Estimates, from a fitted model

Table. ML-estimated volume per atom V₀ [Å³].
O5Se2Sm2Ti2 [I4/mmm] | 15.99
SnErAsSe | 25.5
ZrLiCsTe3 | 33.6
AlLaP | 23.4
MoF2 | 13.80
LaCo0.8Ni0.2O3 | 11.34
GaNbCa2O6 | 11.49
BeCsCl3 | 29.1
CoGdSb3 | 23.0
IC3N4H6Cl | 12.98
NiSeF4 [Cmcm] | 13.71
Ba0.63Sr0.37MoO4 | 15.73
K4SiS4 | 28.1
Li0.75Zn0.2Ge1.8Ga0.25N3 | 11.45
Er3Co5O12 | 10.58
Bi2TbClS4 | 23.9
MnSbSe3 [P21/c] | 24.6
BiTmBaF7 | 15.04
GdK2O2F | 18.16
Cr2Li2SrO8 [No. 166] | 12.95
Ni3Hg2O2 [R-3m] | 13.88
Pt3Li4K2N12O24 | 12.54
Ge4Ir3 | 16.00
CuYbBaO3 | 15.84
NaBrF4 | 15.23
SmInS | 24.5
FeEr2Ti4Ge2 | 18.22
TbSn2Ru2 | 20.2
BaCd1.25Be0.75As2 | 24.3
Ba2Zn2IF7 | 17.48
CsSb2Cl7 | 31.0
GeCa3O5 | 14.00